Estimates, from a fitted model

# ML-estimated band gap [eV]; ML-estimated ΔH_f [eV/atom]; ML-estimated atomic volume Ω [Å³/atom]
BaCs₂Se₁₁Zr₂: 1.72, -1.24, 31.2
K₂WSe₄ (potassium tetraselenotungstate): 1.94, -0.88, 31.7
Mg₀.₁₃Mn₀.₈₇SiN₂: 3.72, -1.07, 10.97
Rb4Ce2P6O19: 3.57, -2.86, 16.35
LiCo₁.₀₄Mn₀.₉₆O₄: 1.36, -1.84, 9.50
Dy₀.₉₅Yb₀.₀₅TaO₄: 5.20, -3.57, 12.28
Al₂Dy₂SrTe₈Tl₂: 1.28, -1.06, 32.7
In₅RbS₈: 2.19, -0.87, 23.8
FeNaNdO₆Te: 2.24, -2.19, 12.22
Mn₀.₄₃S₀.₅₇GeN₂ (Pna2₁): 2.39, -0.11, 15.02
AlGd₀.₉₆Pr₀.₀₄SeO₆ (P312): 5.12, -2.50, 11.55
Bi₉Cu₃Rb₄S₁₇: 0.66, -0.57, 26.0
CdSe0.9Te0.1: 1.61, -0.70, 28.4
Rb2FeSi3Se8: 2.04, -0.84, 28.0
Be₂MgS₃: 4.65, -1.34, 16.62
EuGa₂Te₃.₂S₀.₈: 1.43, -1.01, 30.1
Sr3AlBi3P4O19: 3.93, -2.58, 13.48
Ba₂MnOS₆Si₂: 3.58, -1.77, 24.1
AlGaSe₄Tl₂: 1.72, -0.73, 26.3
S₀.₉₄O₀.₀₆: 2.64, -0.09, 25.4
Gd0.06Dy0.94BO3: 6.54, -3.45, 11.24
Ga₁.₉Al₀.₁O₃: 5.06, -2.32, 10.43
La0.96Fe0.5Al0.5O3 (Pnma): 2.42, -3.24, 11.62
Ir0.67S1.9Se0.1: 1.51, -0.47, 16.79
AlCuS₄: 2.01, -0.64, 18.16
BaSe₀.₉₉S₀.₀₁: 3.52, -2.33, 35.7
Ca₄RuO₅.₉₉S₀.₀₁: 1.28, -2.75, 12.64
AsBCaO₅: 5.51, -2.50, 11.41
InAs₀.₂₂P₀.₇₈: 1.17, -0.35, 25.9
MgCd2ZnSe4: 2.45, -0.93, 26.1
CsO₅Sb₃: 3.09, -1.59, 20.3
Ca₂Ga₂O₉Sn₂: 4.22, -2.47, 12.79